Estimates, from a fitted model

Columns: ML-estimated band gap [eV]; ML-estimated modulus of compression [GPa]; ML-estimated T_m [K]; ML-estimated formation enthalpy per atom [eV atom⁻¹]
Cs$_{15}$Ni$_2$Te$_6$As$_3$O$_{20}$: 2.39, 23.3, 985, -1.63
Li2HgGeSe4: 1.72, 39.0, 967, -0.73
Sn$_{0.5}$Al$_{0.5}$O$_2$: 4.63, 222, 1927, -2.51
Gd$_2$SnCoO$_6$: 2.90, 170, 2061, -2.78
Bi4MgSe2.8Te4.2: 0.33, 42.4, 963, -0.39
CdAs4: 0.71, 49.1, 878, -0.04
CaZrZnH2O5: 4.65, 96, 1381, -2.50
P$_{0.75}$Ge$_{0.25}$C: 2.21, 31.0, 805, 0.37
CeNb3P4O7: 0.86, 136, 1636, -2.34
LiBr$_{0.18}$Cl$_{0.82}$: 8.33, 32.4, 844, -2.07
PbTe$_{0.405}$Sb$_{0.045}$Se$_{0.35}$S$_{0.2}$: 0.30, 45.5, 1131, -0.42
Y$_3$Sn$_5$N$_9$O: 2.13, 168, 1757, -0.83
trigonal Tl$_2$Ge(AsS$_3$)$_2$ (P$\bar{3}$): 1.94, 22.3, 705, -0.32
Bi$_{0.3}$Sb$_{1.7}$Se$_3$: 0.98, 34.4, 883, -0.26
Cs$_2$Zn$_3$Te$_4$: 2.71, 21.7, 1161, -0.86
BaAg2Ge0.99Si0.01Se4: 1.53, 38.8, 1128, -0.81
Ca$_{0.16}$Sr$_{0.84}$HfN$_2$: 1.92, 162, 2502, -1.65
GeO$_{0.92}$F$_{0.08}$: 2.82, 41.3, 943, -1.40
CdTl0.01In1.99Se4: 1.64, 34.1, 1238, -0.66
Cu$_{0.9}$Mg$_{0.1}$Br$_2$O$_6$: 2.85, 21.4, 564, -0.22
SrCdSn$_{0.25}$Ge$_{0.75}$S$_4$: 2.98, 40.5, 1261, -1.15
Cl1.2F0.8Sn: 4.05, 21.7, 497, -1.60
CaLiBiSe$_3$: 1.01, 39.8, 1219, -1.21
In$_2$Si$_2$Hg$_2$O$_9$: 3.43, 135, 1451, -2.02
Sr$_2$In$_2$Se$_5$: 2.17, 40.6, 1264, -1.38
rhombohedral Ba$_{0.6}$NaSr$_{2.4}$TaO$_6$ (R$\bar{3}$c): 4.53, 89, 2076, -3.07
Ho$_2$HfSe$_{4.9}$S$_{0.1}$: 0.98, 77, 1816, -1.87
Ta$_2$Pd$_{0.9}$Pt$_{0.1}$O$_6$: 2.17, 215, 1926, -2.51
KAg3S2: 1.29, 40.9, 1069, -0.50
Ga$_4$Se$_3$: 1.37, 40.5, 958, -0.59
Tl$_2$Se$_3$: 1.08, 22.2, 645, -0.23
Tb$_2$GeBaSe$_6$: 1.81, 48.5, 1453, -1.66